Properties predicted by machine learning for known or invented materials (not simulated directly).

Within ML-r2SCAN, Sr₆LiGa₂Ag₃Pd(010) (Cmc2₁) is found to have a surface energy σ of 0.4 J m-2.
Within ML-r2SCAN, type-I clathrate Ba₄Zn₃Si₂₀(211) is found to have a surface energy σ of 0.9 J m-2.
Within ML-r2SCAN, Pd₅Cd₂Ga(001) (I4/mcm) is found to have a surface energy σ of 1.3 J m-2.
Within ML-r2SCAN, YRh₂Si₂(103) (I4/mmm) is found to have a surface energy σ of 1.7 J m-2.
Within ML-r2SCAN, MgZnPtO₄(001) (P4₁22) is found to have a surface energy σ of 1.7 J m-2.
Within ML-r2SCAN, Pr₃Pt₂P₃(041) (Cmcm) is found to have a surface energy σ of 1.0 J m-2.
Fe₅AlB₂(310) (I4/mcm) was studied in ML-r2SCAN, where its surface energy σ equals 2.5 J m-2.
LiNbFe₂P₂(10-2) (P2₁/m) was studied in ML-r2SCAN, where its surface energy σ equals 1.4 J m-2.